Estimated by a model fitted to DFT

Pm-3m CuAu3(111) on Fm-3m Al(110); estimated r2SCAN+rVV10; separation work: 2.52 J m⁻²
PrOCl(001)/SrCuAs(10-10) stack; estimated r2SCAN+rVV10; separation work: 0.65 J m⁻²
AuSn(10-11)/Ba3In2O6(001) stack; estimated r2SCAN+rVV10 (remark: this method failed a lab check: work of separation); separation work: 0.96 J m⁻²
R-3m NaRhO2(10-14) on P213 FeSi(100); estimated r2SCAN+rVV10; separation work: 2.76 J m⁻²
Cmc21 WP2(010) on Fm-3m Cu(111); estimated r2SCAN+rVV10; separation work: 2.23 J m⁻²
TiAl(001)/hexagonal YSi2(10-10) stack; estimated r2SCAN+rVV10; separation work: 4.78 J m⁻²
FeRh(100)/MnPd(110) stack; estimated r2SCAN+rVV10; separation work: 3.43 J m⁻²
BaH2(001)/KMgF3(100) stack; estimated r2SCAN+rVV10; separation work: 0.79 J m⁻²
NbGa3(001)/GeSe(001) stack; estimated r2SCAN+rVV10 (remark: this method failed a lab check: work of separation); separation work: 0.95 J m⁻²
TaS3(10-1)/cubic CsPbBr3(110) stack; estimated r2SCAN+rVV10 (remark: this method failed a lab check: work of separation); separation work: 0.24 J m⁻²
Sn(100)–Li3PO4(010) interface; estimated r2SCAN+rVV10 (remark: this method failed a lab check: a work of adhesion's change between two substrates); ideal work of separation (W_sep): 0.34 J m⁻²
Fdd2 Sr3P4(110) on P212121 BaGeO3(001); estimated r2SCAN+rVV10; separation work: 0.79 J m⁻²